These calculated values have been blurred a little, so none is exact.

Approximate r²SCAN | Al on Ga's site next to S on N's site in wurtzite GaN (P63mc) | lowest energy found relative to the nearest pair (charge +1, 4.54 Å apart) | -0.19 eV
Here the unrelaxed work of separation for the Pt3Sn(111)–1L Bi2Se3 interface is given by approximate r²SCAN+rVV10 as 1.2 J/m².
With exchange and correlation described by approximate HSE06, the binding energy (positive if they attract) (between neutral defects) for substitutional Te on the As site paired with substitutional Te on the As site (TeAs–TeAs) in CuAu-type InGaAs2 (compositionally ordered alloy) is -0.44 eV.
The approximate r²SCAN+rVV10 with HSE06 band edges number for the electron barrier from the lower sheet into the upper of Mo0.25W0.75S2/HfSSe bilayer is about 0.73 eV.
The short answer is that the approximate r²SCAN activation energy of diffusion for the Ga–vacancy pair moving on the Rh sublattice in Rh (metallic rhodium) (Fm-3m, fcc) is 3.08 eV.
This section concerns substitutional Bi on Ge or Si sites at the Si0.5Ge0.5/Ge(001) interface (0.78 × 10¹⁴ atoms per square centimeter) (remark: the alloy is an ordered stand-in), whose segregation energy (from the interior of Si0.5Ge0.5) in approximate r²SCAN is about 0.03 eV.
The value we adopt for the approximate HSE06 metastable transition level below conduction band (-2/-3) of an O vacancy defect paired with substitutional C on the Al site (VO–CAl) in α-aluminium oxide (R-3c) (remark: C_Al–v_O(-2) can rearrange into a lower defect; C_Al–v_O can rearrange into a lower defect) is 0.66 eV.
Within the approximate HSE06 approximation, the transition level above valence band (+2/+1) for substitutional W on the Hf site paired with substitutional Ba on the Hf site (WHf–BaHf) in monoclinic hafnium dioxide (P2_1/c) (remark: the host may rearrange around Ba_Hf–W_Hf(+2)) takes the value about 0.36 eV.
For trigonal GeO2(10-11)/Ca3BiN(110), we find the approximate r²SCAN+rVV10 with HSE06 band edges valence offset (film less substrate) to be about -4.16 eV.
The hole barrier from the lower sheet into the upper obtained with approximate r²SCAN+rVV10 with HSE06 band edges for PtSSe on PtTe2 (remark: this method failed a lab check: barrier for holes) is about 1.53 eV.
The predicted binding energy (positive if they attract) (Fermi level at the conduction band's bottom) for a S vacancy defect paired with substitutional P on the S site (VS–PS) in 2H-molybdenum(IV) sulfide (P6_3/mmc) (remark: P_S–v_S(-3) has its parts in two layers), using approximate HSE06, is 0.20 eV.
Approximate r²SCAN segregation energy (from the interior of Ge) for substitutional Pb on the Ge site at the GaAs/Ge(001) interface (1.55 × 10¹⁴ atoms per square centimeter): -0.2 eV.
Next is C on Si's site next to Sc on Si's site in 4H-SiC (P63mc), where approximate HSE06 puts the binding energy (positive if they attract) (Fermi level at mid-gap) at 0.22 eV.
